tetragonal Bi2OS2 (P4/nmm), interstitial Bi (Bi_i) diffusion, ion charge: 3, path: the easiest; ML-r2SCAN+rVV10 on a learned potential's paths; activation energy for migration: 0.8 eV
amorphous Te40Sb21S29Se10; an ML model of a learned potential; dens.: 5.0 g/cm^3
interface of β-Al0.75Ga1.25O3 with β-Al1.5Ga0.5O3 grown on β-Ga2O3(−201); an ML model of a dielectric-dependent hybrid + spin-orbit coupling (remark: this method failed a lab check); valence band discontinuity ΔE_v (positive if higher in β-Al0.75Ga1.25O3): 0.2 eV
interface of ZnS0.5Te0.5 with Si0.75Ge0.25 grown on Ge(110); ML-HSE06 + spin-orbit coupling (remark: this method failed a lab check); conduction band discontinuity ΔE_c (positive if higher in Si0.75Ge0.25): -0.6 eV
monoclinic Sr6Y3Hf3Pt3O20(001) slab (Cm); ML-DFT (r2SCAN); vacuum work function: 3.4 eV
stack with a mixed oxide of silver (75%) and boron (25%) between amorphous SiO2 and amorphous HfO2; ML-DFT (r2SCAN) (remark: a learned potential made the glass; this method failed a lab check; the HfO2 is largely crystalline); V_t shift: -0.87 V
Cu9Ge (C2); ML-DFT (r2SCAN); plasma energy: 6.6 eV
triclinic YSbWSeS4 (P1); ML-hybrid DFT (HSE06); predicted band gap E_g: 1.3 eV
interface of In0.5625Ga0.4375As with In0.875Ga0.125As0.25P0.75 grown on Ge(110); ML-HSE06 + spin-orbit coupling (remark: this method failed a lab check); conduction band discontinuity ΔE_c (positive if higher in In0.875Ga0.125As0.25P0.75): 0.1 eV
monoclinic AuSiNS (P21/c), at 300 K; ML-DFT (r2SCAN); isotopically pure lattice thermal conductivity: 8 W/(m K)
rhombohedral Y3PN4 (R3m); ML-DFT (r2SCAN); ΔH_f: -1.5 eV atom⁻¹
non-crystalline germanium-antimony-sulfur (13 at.% Ge, 10 at.% Sb and 77 at.% S); ML-hybrid DFT (HSE06) (remark: a learned potential made the glass); predicted band gap E_g excluding band-tail states: 2.7 eV